Y2BeSe4 in No. 227, (1 1 0) face
functional: ML-r2SCAN meta-GGA
surface energy: 0.58 J/m2